Throughout this document, values are a machine-learned model's estimates of what the named functional would produce, not calculations or measurements. Some random noise has been added.

Note on the H-C pair (H_{i}–C_{Si}) in Si2N2O (Cmc2_1): pair binding energy (neutral defects, positive = bound) with ML-predicted HSE is 3.0 eV.
Within ML-predicted HSE, the binding energy (neutral defects, energy cost of separating the pair) for a complex of interstitial Sc and a P-on-Zr substitution in HfZrO4 (Pc, ordered alloy phase) comes to about 3.8 eV.
The complex binding energy for neutral defects (positive = bound) that ML-predicted HSE assigns to As on O's site next to Ta on Ti's site in anatase TiO2 (I41/amd) is 1.4 eV.
Modelling an In_B-Mn_i pair in h-boron nitride (P6_3/mmc) with ML-predicted HSE, one finds that the binding energy E_b (neutral pair from neutral constituents, positive = bound) is 2.01 eV.
For Nb on Zn's site next to W on Ga's site in InGaZnO4 (P2/m, an ordered alloy), we find the ML-predicted HSE binding energy (positive if they attract) (between neutral defects) to be -0.8 eV.
Checked the ML-predicted HSE E_bind (positive means attraction) for neutral defects for N_P-Niᵢ in GaP and got 0.87 eV.
In the ML-predicted HSE description of a pair made of a Fe substitutional on In and interstitial Nb in zincblende InP, the pair binding energy for neutral pair from neutral constituents (energy released on pairing) is 2.3 eV.
Our ML-predicted HSE estimate of the pairing energy (energy released on pairing) for neutral pair from neutral constituents for the phosphorus–selenium complex (P_Sn–Se_O) in cassiterite (tin dioxide) is about 1.0 eV.
ML-predicted HSE puts the pair binding energy (energy of the isolated neutral defects minus that of the neutral pair) for iron occupying one W site in the first coordination shell of a single gold adatom in WSe$_{2}$ monolayer at about 1.24 eV.
Within the ML-predicted HSE approximation, the pair binding energy for neutral pair from neutral constituents (positive means attraction) for O-site Br adjacent to a Fe interstitial defect in alpha-quartz SiO$_2$ takes the value about -0.79 eV.
